FePd2Au in R-3m, no. 166 | ML-r2SCAN | imaginary part of the relative permittivity at 633 nm 19.8
K2UTeO7 in P21/c, no. 14 | ML-r2SCAN | frequency of the highest longitudinal optical (LO) mode at the Γ point 862 cm-1
BaPrAgTeS2 in P-1, no. 2 | ML-r2SCAN+rVV10 shifted to the HSE06 gap | birefringence at a wavelength of 589 nm 0.144
U5Bi4Sb in I4/m, no. 87 | ML-r2SCAN+rVV10 | width of the photon-energy range with hyperbolic dispersion 0.000 eV
SrSb3Ga4 in P4/mmm, no. 123 | ML-r2SCAN | stiffness coefficient c44 14.2 GPa
Cu35TePd21W in P4/mmm, no. 123 | ML-r2SCAN | interband ε2 at 0.75 eV 60
ordered CdTe0.5S0.5 in R3m, no. 160 | ML-HSE06 | estimated band gap with SOC 0.59 eV
Rb5SiP3 in Pnma | ML-r2SCAN+SOC | valence-band spin-splitting coefficient α 0.0000 eV Å